{"formula": "Ca3 Sn1 Te4", "sg": "Pm-3m", "xc": "ML-r²SCAN", "formation energy per atom [eV per atom]": -1.51}
{"formula": "a-Ba0.4Ta0.35Te0.25O1.775", "xc": "ML-r2SCAN+rVV10", "remark": "a learned potential made the glass", "ρ [g cm⁻³]": 6.16}
{"formula": "Ge1 In2 S1", "sg": "I-42d", "xc": "ML-r2SCAN+rVV10", "formation energy per atom [eV per atom]": -0.33}
{"formula": "F5 O7 V6", "sg": "P1", "xc": "ML-r2SCAN+U", "electron band mass [mₑ]": 5.5}
{"formula": "Ti0.47Fe0.38Si0.04B0.11 amorphous alloy", "xc": "ML-r²SCAN", "remark": "a learned potential made the glass; the modulus is about 15% above a fully relaxed glass's", "E [GPa]": 126}
{"formula": "Cu1 Ir1 K4 Sn9", "sg": "Fmm2", "xc": "ML-HSE", "predicted band-gap energy [eV]": 0.81}
{"formula": "(130) Cu1 Pu1 S3 Y1 surface", "sg": "Cmcm", "xc": "an ML model of the study of adsorption in HSE06+D4 (starting from r2SCAN's structures)", "HSE06+D4 adsorption energy of oxygen [eV]": 0.13}
{"formula": "In3O5", "sg": "P21/c", "xc": "ML-r²SCAN", "electron band mass [mₑ]": 0.246}
{"formula": "Ta2Ni on Si(111), with segregated Au", "xc": "ML-r²SCAN", "interface energy per unit area [J/m^2]": 0.27}
{"formula": "a-Ta0.69Ti0.24Hf0.07O2.345", "xc": "ML-r2SCAN with HSE06's shift", "remark": "a learned potential made the glass; this method failed a lab check", "predicted Tauc-plot optical bandgap [eV]": 4.40}
{"formula": "Hf1 La2 Mn1 O6", "sg": "P21/c", "case": "T = 300 K", "xc": "ML-r2SCAN+U", "phonon thermal conductivity of the isotopically pure crystal [W m⁻¹ K⁻¹]": 3.24}
{"formula": "Sc3B8", "sg": "P4/mmm", "xc": "ML-r²SCAN", "predicted band-gap energy [eV]": 0.00}
{"formula": "Mn solute in Pt at 900 K", "xc": "ML-r²SCAN", "Gibbs free energy of grain boundary segregation [eV]": 0.09}
{"formula": "HfO2(100) (polar orthorhombic hafnia structure)/Fe(110) interface", "xc": "ML-r2SCAN+rVV10 with HSE06 band edges", "n-type Schottky barrier height [eV]": 1.93}
{"formula": "Ba2YNbO6", "sg": "Pn-3", "case": "(100) surface, from the bulk band edges", "xc": "ML-r2SCAN+U", "ionisation energy [eV]": 5.06}
{"formula": "ScIn3 on F-terminated diamond(110)", "xc": "ML-r2SCAN with HSE06 band edges", "remark": "this method failed a lab check", "n-type Schottky barrier height [eV]": 0.63}